Estimates for ideal, clean interfaces

formula & theory & remark & work of separation [J m⁻²] \\
\hline
LaAsTe (101) (Pnma) grown on PdP$_{2}$O$_{6}$ (010) (Pmna) & ML-r2SCAN+rVV10 & - & 1 \\
Mo$_{5}$Si$_{3}$ (100) (I4/mcm) grown on NbTe$_{4}$ (100) (P4/mcc) & ML-r2SCAN+rVV10 & - & 2 \\
TiO$_{2}$ (100) (P4$_{2}$/mnm) grown on ZnCN$_{2}$ (100) (I$\bar{4}$2d) & ML-r2SCAN+rVV10 & - & 0.46 \\
YbPd (110) (Pm$\bar{3}$m) grown on BeS (110) (F$\bar{4}$3m) & ML-r2SCAN+rVV10 & this method failed a lab check: work of separation & 1.37 \\